hexagonal SrMoN₂ (P6₃/mmc), neutral missing Sr atom, in the strontium-rich limit | ML-DFT (r2SCAN) | E_f 1.5 eV